| Compound | Functional | Remark | Result |
|---|---|---|---|
| copper containing dissolved fluorine at 450 kelvin | ML-r²SCAN | - | grain-boundary segregation free energy ΔG_seg -0.99 eV |
| BaxCa1−xHfO3 (x = 0.5)/KTaxNb1−xO3 (x = 0.5) heterojunction (substrate: CaZrO3(001)) | an ML model of a dielectric-dependent hybrid+SOC | this method failed a lab check | conduction-band edge of KTa0.5Nb0.5O3 above that of Ba0.5Ca0.5HfO3 -2.39 eV |
| N in Cu at 450 K | ML-r²SCAN | - | grain-boundary segregation free energy ΔG_seg -0.66 eV |
| monolayer h-BN on an AuAl2 (111) electrode | ML-r2SCAN+rVV10 with HSE06 band edges | this method failed a lab check | n-SBH 2.41 eV |